Machine-learning estimates, not calculations

| formula | method | remark | interfacial work of separation [J/m^2] |
|---|---|---|---|
| Ru(10-10) deposited on Na3Sb(0001) | ML-r²SCAN+rVV10 | this method failed a lab check: work of separation | 1.5 |
| R-3m CuAlO2(01-12) on Fd-3m Ge(110) | ML-r²SCAN+rVV10 | - | 0.7 |
| Cr2AlC(0001) deposited on Mg(0001) | ML-r²SCAN+rVV10 | - | 2.9 |
| Ca(111) deposited on Nb2AlC(0001) | ML-r²SCAN+rVV10 | - | 2.2 |
| Fe3Al(110) deposited on InGaO3(0001) | ML-r²SCAN+rVV10 | this method failed a lab check: work of separation | 2.5 |
| Ta(110)/Sr-terminated SrVO3(001) interface | ML-r²SCAN+rVV10 | this method has passed no lab check, and failed one on pairs that react | 1.8 |
| Co2MnGe(100) deposited on hexagonal NbN(10-12) | ML-r²SCAN+rVV10 | - | 4.6 |
| MgAu(110) deposited on Fe3Al(100) | ML-r²SCAN+rVV10 | - | 2.4 |